Predictions of a model fitted to DFT for known or invented materials

Crystal  Symmetry  Functional  Remark  Highest optical phonon frequency at Γ [cm⁻¹]
Rb7LaS6  R3  ML-r2SCANh  without LO-TO splitting  327
P6TeN12  R-3  ML-r2SCAN meta-GGA  without LO-TO splitting  1345
CsSr2PaO5  Immm  ML-r2SCAN+rVV10  without LO-TO splitting  663
Zn2Cd3I4Br6  P2  ML-r2SCAN+rVV10  without LO-TO splitting  231
Sc2Pt3Al9  C2/c  ML-r2SCAN meta-GGA  without LO-TO splitting  427
PrTeCl  Pmmn  ML-r2SCAN+rVV10  without LO-TO splitting  210
K2CoO3  P-1  ML-r2SCAN meta-GGA  without LO-TO splitting  739
Cd2FeNpO6  P-1  ML-r2SCAN+U  without LO-TO splitting  696
La6NiGe2Se14  P3  ML-r2SCAN meta-GGA  without LO-TO splitting  305
Ni2GaAlS5  C2/m  ML-r2SCAN+rVV10  without LO-TO splitting  436
Nb2Sn3P2O13  P-4m2  ML-HSE06 hybrid DFT  without LO-TO splitting  1159
Hf2B2O7  P41212  ML-r2SCAN meta-GGA  without LO-TO splitting  1085
Sm2TiO5  Pnma  ML-r2SCAN meta-GGA  without LO-TO splitting  848
Sn2GeRuS4  Cc  ML-r2SCAN+rVV10  without LO-TO splitting  378
BiRe2O9  P-1  ML-r2SCAN+U+rVV10  without LO-TO splitting  1024
TlCrSe2  Cmm2  ML-r2SCAN meta-GGA  without LO-TO splitting  288